- Ca6In5Bi [Cmmm]: ML-r²SCAN free-carrier plasma frequency 4.9 eV